Estimates for ideal, clean interfaces

ML-estimated r2SCAN+rVV10 predicts that L12 VRh3(100) grown on CuAu-I-type MnPt(110) has an ideal work of separation of 4.56 J m⁻².